compound	symmetry	functional	E_form [eV atom⁻¹]
orthorhombic Sc₆Zn₁₀Si₅Ir₉	Cmc2₁	ML-r²SCAN	-0.74
triclinic CdTe₃Au₁₂S₃O₁₃	P1̄	ML-r²SCANh	-0.46
orthorhombic Rb₂BaNb₂O₇	Fmm2	ML-r²SCAN	-2.87
cubic In₇Si	Fm3̄m	ML-r²SCAN	0.14
triclinic Ag₂TaNbTe₅	P1	ML-r²SCAN+rVV10	-0.29
Cr3CoBr2N2O16	Pm	ML-r²SCAN+U	-0.81
monoclinic KLiMgO₂	C2/m	ML-r²SCAN	-2.12
Sn6ScCr(BO3)6	R-3	ML-HSE	-2.09
monoclinic Ni₂As₂O₇	C2/m	ML-r²SCAN+U	-1.37
monoclinic ZnCS₃	C2/c	ML-r²SCAN	-0.19
rhombohedral SrNi₃CoO₈	R3̄m	ML-r²SCAN+U	-1.29
tetragonal K₂Cd₂Te₃	P4₁2₁2	ML-r²SCAN+rVV10	-0.87
orthorhombic Sr₆Bi₃O	Cmc2₁	ML-r²SCAN+rVV10	-1.36
trigonal CsNiGe₂Se₆	P312	ML-r²SCAN+rVV10	-0.49
ZnSi2CN2	P4122	ML-HSE	-0.59
CaMgCo2O4	P3m1	ML-r²SCAN	-2.09
cubic NaLi₃TiS₄	P4̄3m	ML-r²SCANh	-1.51
Zr5CoPt2	Pbam	ML-r²SCAN	-0.65
monoclinic CsNa₃Pu₂I₁₂	P2₁/c	ML-r²SCAN+rVV10	-1.31
hexagonal Ag₃HgAl₂	P6̄m2	ML-r²SCAN	0.03
triclinic Ba₂₄NiMo₇O₄₈	P1	ML-r²SCAN	-2.71
hexagonal KZr₄CN₃	P6₃mc	ML-r²SCAN	-1.38
orthorhombic La₆Dy₃Si₃TeSe₆	Imm2	ML-r²SCAN+rVV10	-1.84
monoclinic In₉Pb₂Sb	C2/m	ML-r²SCAN	0.04